- La5Ge6 [Cmmm], (151) surface: ML-BEEF-vdW, on RPBE's structures energy of adsorption Ead of hydrogen at the BEEF-vdW level -0.26 eV
- InLaSrO4 [Pca21], point defect C_O: ML-DD-RSH-CAM (remark: further charges may be stable) trap level Et − Ev (-/0) 3.78 eV
- Ho2Cu2O5 [Pna21]: ML-r2SCAN effective hole mass 14.3 mₑ
- GeH2TeO6 [P1], (10-1)-oriented surface, from the bulk band edges: ML-r2SCAN IP 8.37 eV
- Mo2W4VTa [P-4m2]: ML-r2SCAN G-modulus 123 GPa
- P63/mmc Dy (10-11) contact to I-4 BAsO4 (100): ML-r2SCAN+rVV10 with HSE06 band edges (remark: this method failed a lab check; 4f levels left out) ΦBn 1.34 eV
- BiI3O9 [P4/m], (211)-oriented surface, from the bulk band edges: ML-r2SCAN IP 7.26 eV
- Ir12Cr15Ta5C16 [Amm2], neutral point defect V_C, C-rich: ML-r2SCAN formation energy 0.54 eV
- Al2La6Na2Se13 [Cmc21]: ML-r2SCANh (remark: without LO-TO splitting) top zone-centre optical mode 387 cm^-1
- amorphous S31Si5Te55Se9: an ML model of a learned potential density 4.59 g/cc
- Nb4Pd3Nd [Pm-3n], (100)-oriented surface: an ML model of the study of adsorption in HSE06 (starting from r2SCAN's structures) S adsorption energy (HSE06) -3.47 eV
- Nb3KO8 [Cmcm], point defect Ti_Nb, growth conditions most conducive to defect formation: ML-r2SCAN with HSE06 band edges (remark: further charges may be stable) formation energy for EF in the middle of the band gap 0.44 eV
- Al (110)–single-layer PtS2 interface: ML-r2SCAN+rVV10 rigid work of separation 1.01 J/m2
- CaSrGe3 [Cmcm]: ML-r2SCAN formation energy from the elements -0.58 eV atom⁻¹
- amorphous Ge21Si79 (at.%): an ML model of a learned potential density 4.04 g/cc
- SnAg5Ti6 [Cmmm]: ML-r2SCAN intraband plasma frequency 3.09 eV
- Zr6Ag7F31 [R-3]: ML-r2SCAN average electron effective mass 0.74 mₑ
- Cu3Sb3MoS11 [Cmce]: ML-r2SCAN+rVV10 intraband plasma frequency 1.09 eV
- Ga7MoB8H32 [P1], (-111)-oriented surface: ML-r2SCAN surface formation energy 0.08 J/m2
- amorphous Sb24Se64Te12: ML-r2SCAN+rVV10 (remark: a learned potential made the glass) elastic modulus 18.6 GPa
- Pb (111)–single-layer PbI2 interface: ML-r2SCAN+rVV10 with HSE06 band edges (remark: this method failed a lab check) ΦBn -0.30 eV
- HfB2 on a Si (111) substrate: ML-r2SCAN with HSE06 band edges (remark: this method failed a lab check) ΦBn 0.45 eV
- I41/a ZrGeO4 (001)/P-4m2 Ga2AsP (001) [zincblende (100)] stack: ML-r2SCAN+rVV10 with HSE06 band edges band offset VBM(ZrGeO4) − VBM(Ga2AsP) -4.34 eV
- Ti3Au on a GaN (000-1) substrate: ML-r2SCAN interface energy -0.51 J/m2